Surrogate-model predictions

We ran ML-r²SCAN+rVV10 on HoRh(111) (Pm-3m) deposited on zirconium oxysulfide (100) (P213) (remark: this method failed a lab check: work of separation) and found that its work of separation is 2.68 J/m².
When trinickel diselenide (10-11) (R32) deposited on zirconium(10-11) (P63/mmc) is calculated with ML-r²SCAN+rVV10, the work of separation is 3.21 J/m².
We ran ML-r²SCAN+rVV10 on SrNbO3(010) (Pnma) deposited on palladium(110) (Fm-3m) and found that its work of separation is 2.8 J/m².
When Ti4O5(101) (I4/m) deposited on yttrium oxyfluoride (01-12) (R-3m) is calculated with ML-r²SCAN+rVV10 (remark: this method failed a lab check: work of separation), the work of separation is 1.86 J/m².
We ran ML-r²SCAN+rVV10 on vanadium(100) (Im-3m) deposited on LuIr2(100) (Fd-3m) and found that its work of separation is 5.05 J/m².
When an iron(110)/tin monoxide (001) stack is calculated with ML-r²SCAN+rVV10 (remark: this method failed a lab check: a work of adhesion's change between two substrates), the work of separation is 1.81 J/m².
We ran ML-r²SCAN+rVV10 on ThRh3(100) (Pm-3m) deposited on palladium(100) (Fm-3m) and found that its work of separation is 4 J/m².
We ran ML-r²SCAN+rVV10 on Pnma AlO2H(100) on Cmc21 BaZnF4(010) and found that its work of separation is 0.93 J/m².
When C2/m Ga4GeO8(20-1) on F-43m CdSe(111)A is calculated with ML-r²SCAN+rVV10, the work of separation is 1.08 J/m².
When Na(110) on Ta-ended Ta2N(0001) (ε-Fe2N structure) is calculated with ML-r²SCAN+rVV10 (remark: this method has passed no lab check, and failed one on pairs that react), the work of separation is 1.61 J/m².
When an AgMg(110)/Ta-terminated Ta2AlC(0001) stack is calculated with ML-r²SCAN+rVV10 (remark: this method has passed no lab check, and failed one on pairs that react), the work of separation is 3.22 J/m².
We ran ML-r²SCAN+rVV10 on strontium orthovanadate (01-15) (R-3m) deposited on copper indium diselenide (101) (I-42d) and found that its work of separation is 0.64 J/m².
When yttrium indium oxide (10-10) (P63cm) deposited on Ba3P4(110) (Fdd2) is calculated with ML-r²SCAN+rVV10, the work of separation is 1.37 J/m².
We ran ML-r²SCAN+rVV10 on calcium chloride (110) (Pnnm) deposited on niobium pentoxide (100) (C2/c) and found that its work of separation is 0.55 J/m².
We ran ML-r²SCAN+rVV10 on R-3m RbPrSe2(10-14) on R-3c NdAlO3(10-14) and found that its work of separation is 0.79 J/m².
We ran ML-r²SCAN+rVV10 on I41/amd Sn(110) on Pm-3m MgAu(111) and found that its work of separation is 1.59 J/m².
We ran ML-r²SCAN+rVV10 on zirconium monosilicide (001) (Cmcm) deposited on Rb2HgO2(110) (I4/mmm) (remark: this method failed a lab check: work of separation) and found that its work of separation is 1.5 J/m².
We ran ML-r²SCAN+rVV10 on zinc(0001) (P63/mmc) deposited on silver aluminum telluride (110) (I-42d) (remark: this method failed a lab check: work of separation) and found that its work of separation is 0.55 J/m².
We ran ML-r²SCAN+rVV10 on a CuPd(110)/sodium tantalate (120) stack (remark: this method failed a lab check: a work of adhesion's change between two substrates) and found that its work of separation is 0.78 J/m².
We ran ML-r²SCAN+rVV10 on yttrium monosilicide (010) (Cmcm) deposited on chromium dioxide (100) (P42/mnm) and found that its work of separation is 3.29 J/m².
When diplatinum silicide (100) (I4/mmm) deposited on scandium monoselenide (100) (Fm-3m) is calculated with ML-r²SCAN+rVV10, the work of separation is 2.09 J/m².
When tantalum nitride (10-11) (P-62m) deposited on LaCuO3(10-14) (R-3c) is calculated with ML-r²SCAN+rVV10, the work of separation is 4.15 J/m².
We ran ML-r²SCAN+rVV10 on nickel subsulfide (01-12) (R32) deposited on barium chloride (100) (Pnma) (remark: this method failed a lab check: work of separation) and found that its work of separation is 0.67 J/m².
When Ti3AlN(110) (Pm-3m) deposited on cuprous ferrite (01-12) (R-3m) is calculated with ML-r²SCAN+rVV10 (remark: this method failed a lab check: work of separation), the work of separation is 3.02 J/m².